# A fitted model's guesses for possibly hypothetical materials (not first-principles results)

With ML-r²SCAN+rVV10, we obtain for amorphous 77Y2O3-23TiO2 (mol%) (remark: a learned potential made the glass) a Young's modulus of elasticity of 115 GPa.
With ML-r²SCAN, we obtain for amorphous Ni58Au17B18P7 (remark: a learned potential made the glass; the modulus is about 15% above a fully relaxed glass's) a Young's modulus of elasticity of 102 GPa.
Calculations on amorphous 72.7SnO2-21.2Al2O3-6.1MgO (mol%) with ML-r²SCAN+rVV10 (remark: a learned potential made the glass) yield a Young's modulus of elasticity of 144 GPa.
Calculations on amorphous Ta97Ga3 oxide with ML-r²SCAN+rVV10 (remark: a learned potential made the glass) yield a Young's modulus of elasticity of 91 GPa.
Calculations on amorphous S51Te49 with ML-r²SCAN+rVV10 (remark: a learned potential made the glass) yield a Young's modulus of elasticity of 16.4 GPa.
With ML-r²SCAN+rVV10, we obtain for amorphous Si0.62Na0.38O0.936N0.329 (remark: a learned potential made the glass) a Young's modulus of elasticity of 74 GPa.
With ML-r²SCAN+rVV10, we obtain for amorphous Sc90H10 (2.263 g/cc) (remark: a learned potential made the glass) a Young's modulus of elasticity of 59 GPa.
With ML-r²SCAN+rVV10, we obtain for amorphous Hf0.66Y0.34O0.915N0.61 (remark: a learned potential made the glass) a Young's modulus of elasticity of 139 GPa.
With ML-r²SCAN+rVV10, we obtain for amorphous Sb38Se58Te4 (remark: a learned potential made the glass) a Young's modulus of elasticity of 19.8 GPa.
With ML-r²SCAN, we obtain for amorphous Ga53B36Ir11 (remark: a learned potential made the glass; the modulus is about 15% above a fully relaxed glass's) a Young's modulus of elasticity of 113 GPa.
Calculations on amorphous Co59Al30Mo11 with ML-r²SCAN (remark: a learned potential made the glass; the modulus is about 15% above a fully relaxed glass's) yield a Young's modulus of elasticity of 160 GPa.
With ML-r²SCAN+rVV10, we obtain for amorphous Sb10Te68S22 (remark: a learned potential made the glass) a Young's modulus of elasticity of 19.1 GPa.